Machine-learning estimates, not calculations

surrogate HSE06 run on InGaZnO4 in P2/m, Be on Zn's site next to Zr on In's site, an ordered alloy finished: stabilization energy of the pair in Be_Zn(0) + Zr_In(+1) → Be_Zn–Zr_In(+1) = 0.08 eV
ML-estimated HSE06 run on monoclinic ZrO2 in P21/c, N substituting for O directly beside In at a site normally held by Zr (remark: shallow levels aren't counted) finished: location of ε(+4/+3) above the valence band edge = 1.01 eV
estimated HSE06 run on hexagonal La2O3, Ge on La's site next to In on La's site finished: binding energy (positive if they attract) (between neutral defects) = 0.18 eV
ML-predicted HSE06 run on MgO in Fm-3m, nearest-neighbor pair of Re in place of one Mg atom and Cl substituting for O (remark: shallow levels aren't counted) finished: +3/+2 transition level relative to the CBM (downward) = 3.66 eV
ML-estimated r2SCAN run on quartz-type GeO2, interstitially diffusing Mn [+4] finished: migration barrier = 0.82 eV
ML-predicted HSE06 run on zinc-blende SiGe, substitutional Zn on the Si sublattice beside Bi at a Ge site, an ordered alloy finished: binding energy of the pair in charge state 0 = 0.67 eV
ML-estimated HSE06 run on β-Ga2O3, nearest-neighbor pair of Ge replacing a Ga atom and a C atom occupying an O site finished: fixed-charge binding energy for C_O(-2) + Ge_Ga(+1) → C_O–Ge_Ga(-1) = 1.61 eV
ML-HSE06 run on cubic Y2O3 in Ia-3, complex of a vacancy on the Y site and interstitial Cu (remark: shallow levels aren't counted) finished: thermodynamic charge transition level (0/-1) from the valence band = 1.65 eV
ML-estimated HSE06 run on monoclinic HfO2 in P21/c, substitutional Ti on the Hf site next to the B-on-Hf substitution (remark: shallow levels aren't counted) finished: thermodynamic -1/-2 level above the valence band = 3.97 eV
estimated HSE06 run on α-Al2O3, iron on the aluminum site paired with lithium on the aluminum site finished: reaction energy gain for Fe_Al(-1) + Li_Al(-2) → Fe_Al–Li_Al(-3) = -0.83 eV
surrogate HSE06 run on 2H-MoS2 in P63/mmc, Y on the Mo site next to a S_i interstitial finished: binding energy with the Fermi level at the valence band's top = 1.76 eV
ML-predicted r2SCAN run on GaAs, interstitially diffusing Mn in charge state 0, zinc-blende finished: migration barrier = 0.4 eV
ML-estimated HSE06 run on B4 ZnO, Cu on Zn's site next to Y on Zn's site finished: defect-pair binding energy for Cu_Zn(0) + Y_Zn(+1) → Cu_Zn–Y_Zn(+1) = 0.11 eV
ML-predicted HSE06 run on 4H-SiC in P63mc, Ga on Si's site next to K on Si's site finished: energy released by the reaction Ga_Si(-1) + K_Si(0) → Ga_Si–K_Si(-1) = 0.25 eV
ML-HSE06 run on bixbyite In2O3 in Ia-3, complex of substitutional magnesium on the indium sublattice and substitutional tantalum on the indium sublattice (remark: shallow levels aren't counted) finished: +2/+1 level below the conduction band minimum = 2.45 eV
ML-predicted r2SCAN run on YOF, interstitial Fe atoms in the +3 charge state, rhombohedral finished: migration energy = 1.58 eV
ML-HSE06 run on rutile tin(IV) oxide, vanadium interstitial next to the Be interstitial finished: binding energy Eb (neutral pair from neutral constituents, positive means attraction) = 0.93 eV
estimated HSE06 run on cubic CdTe, one Br atom in place of a host Te atom directly beside substitutional Cl on the Te site (remark: shallow levels aren't counted) finished: energy of the +2/0 transition above the valence band top = 1.41 eV
ML-HSE06 run on C in Fd-3m, C_i-Li_i complex finished: binding energy associated with C_i(-1) + Li_i(+1) → C_i–Li_i(0) = 4.21 eV
ML-predicted r2SCAN run on GaN, As_Ga bound to a nearest-neighbour Ga vacancy carrying total charge -1, wurtzite finished: hopping barrier for long-range diffusion = 2.96 eV
estimated r2SCAN run on AlAs in F-43m, Co(i) in the +2 charge state, zinc-blende finished: energy barrier for diffusion (excluding formation) = 0.68 eV
estimated HSE06 run on In0.5Ga0.5As, with In and Ga in alternate (001) planes (the real alloy is mostly random), one F atom in place of a host As atom next to Si substituting for Ga finished: pair binding energy (F_As(0) + Si_Ga(+1) + 2 e⁻ → F_As–Si_Ga(-1)) = 0.76 eV
ML-predicted HSE06 run on germanium, Na_Ge–V_Ge complex with charge +1 finished: migration barrier = 1.44 eV
surrogate HSE06 run on zinc-blende BAs, Ta replacing a B atom paired with a Ti atom occupying a B site (remark: shallow levels aren't counted) finished: +3/+2 charge-state transition energy above the VBM = 0.16 eV
ML-HSE06 run on rutile TiO2, Mo_Ti-Si_Ti complex (remark: shallow levels aren't counted) finished: +3/+2 level relative to the VBM = 0.19 eV
surrogate HSE06 run on zinc-blende InP, Se_P-Ti_In complex finished: pair binding energy at total charge +2 = -0.45 eV
ML-predicted HSE06 run on Hf0.5Zr0.5O2 in hafnia's polar orthorhombic form, with Hf and Zr in alternate (001) planes, Al on the Zr sublattice immediately neighbouring P occupying one Hf site finished: binding energy of the complex formed via Al_Zr(+1) + P_Hf(+1) → Al_Zr–P_Hf(+2) = 0.61 eV
surrogate HSE06 run on tetragonal SrTiO3, N_O-F_i complex (remark: shallow levels aren't counted) finished: +4/+3 thermodynamic level below the CBM = 2.2 eV
estimated HSE06 run on bixbyite Sc2O3, Mg-on-Sc substitution in the first coordination shell of a single Sc vacancy (remark: shallow levels aren't counted) finished: ε(-1/-2) − E_V = 1.99 eV
estimated HSE06 run on bulk 2H-WSe2, one Li atom in an interstitial position adjacent to a vacancy on the W sublattice finished: binding energy evaluated at the valence band's top = 0.26 eV
ML-predicted HSE06 run on alpha-SnO in P4/nmm, nearest-neighbor pair of Na substituting for Sn and Ga at an O site (remark: shallow levels aren't counted) finished: ε(+3/+2) measured down from the conduction band edge = 0.31 eV
ML-estimated HSE06 run on rhombohedral perovskite lanthanum aluminate, complex of oxygen-site fluorine and a vanadium interstitial defect finished: pairing energy (F_O^{•} + vanadium_i^{••} ⇌ (F_O–vanadium_i)^{•••}, > 0 is attractive) = -0.22 eV